Crystal; Space group; Functional; Remark; Highest optical phonon frequency at Γ [cm-1]
SrNi12Si6; P42mc; ML-r²SCAN; without LO-TO splitting; 440